Output of a DFT surrogate for real and hypothetical materials:

Formula, Symmetry, System, Theory, Remark, Result
Hf₇Rh₂₁Sn₃Th(404̄1), R3̄m, -, ML-r2SCAN, -, surface energy γ 2.05 J/m^2
crystalline Mo₃AlC₄ gate electrode on a-HfSiO₄, -, -, ML-r2SCAN, a learned potential made the glass; this method failed a lab check, "Φ_m,eff 4.30 eV"
non-crystalline PbO-Ta₂O₅ (molar ratio 77.3:22.7), -, -, ML-r2SCAN+rVV10, a learned potential made the glass, ρ 8.23 g/cm³
C₅Cr₃Ga₅Ti₉, P3̄m1, -, ML-r2SCAN, -, bulk modulus B 145 GPa
CdGeP2, I-42d, S on P's site, ML-r2SCAN with HSE06 band edges, further charges may be stable, charge-state transition level (+1/0) referenced to the VBM 1.42 eV
BaWO₄ (001)/trigonal SiO₂ (101̄0), -, -, ML-r2SCAN+rVV10, this method failed a lab check, W_sep 2.26 J/m^2
Cu2PaF8, Pmm2, -, ML-r2SCAN, -, estimated VBM–CBM gap 0.00 eV
B₃GaO₉Sr₃(213̄1), R3̄, from the bulk band edges, ML-HSE06, -, ionization potential (IP) 7.20 eV
HgS₂Zn, R3̄, temperature: 300, ML-r2SCAN, -, "isotopically pure average lattice thermal conductivity at 300 K (r2SCAN, BTE) 1.03 W/(m·K)"
non-crystalline In₂O₃-ZnO-Al₂O₃ (molar ratio 34:58.2:7.8), -, -, ML-r2SCAN+rVV10, a learned potential made the glass, modulus of elasticity in tension 104 GPa
non-crystalline S₆₂Sb₃₀Ge₈, -, -, ML-HSE06, a learned potential made the glass, estimated energy gap excluding band tails 2.54 eV
non-crystalline Al₂O₃-SiO₂-HfO₂ (molar ratio 63.9:21.3:14.8), -, -, ML-r2SCAN+rVV10, a learned potential made the glass, energy of formation from the elements -3.23 eV per atom
Ge₆Hf₃P₆TaV₂, C2/m, -, ML-r2SCAN, -, estimated VBM–CBM gap 0.00 eV
ZnO (112̄0) on top of hexagonal MoTe₂ (0001), -, -, ML-r2SCAN+rVV10 with HSE06 band edges, -, valence band offset (ZnO relative to MoTe₂) -1.36 eV
Ti dissolved in Au at 550 K, -, -, ML-r2SCAN, -, segregation free energy at grain boundaries (ΔF_seg) -0.14 eV
AlSb (110)/BeF₂ (101̄1), -, -, ML-r2SCAN+rVV10, this method failed a lab check, W_sep 0.54 J/m^2
amorphous Si46Ga25La22N7 oxynitride with 20% N, -, -, ML-r2SCAN+rVV10, a learned potential made the glass, energy of formation from the elements -2.53 eV per atom
amorphous Si57Mg31Ti12 oxide, -, -, an ML model of a learned potential, -, ρ 2.57 g/cm³
Au₉BaCaSbSn, Pmmn, -, ML-r2SCAN, -, modulus of rigidity 17.7 GPa
ZnF₂ (110) covered by YSb (100), -, -, ML-r2SCAN+rVV10 with HSE06 band edges, this method failed a lab check, barrier height Φ_Bn 0.72 eV
Nb₉O₂₅Sb(100), C2, -, ML-r2SCAN, -, surface energy γ 0.91 J/m^2
NaCu2, Cm, -, ML-PBEsol+SOC, -, electrical resistivity at 300 K 7.9 μΩ-cm
Fe₃Sc₂Sn, P3̄m1, -, ML-r2SCAN, -, Drude plasma frequency 2.81 eV
As₈HZr₂₄(102̄), P2, -, ML-r2SCAN+rVV10, -, E_vac − E_F 3.55 eV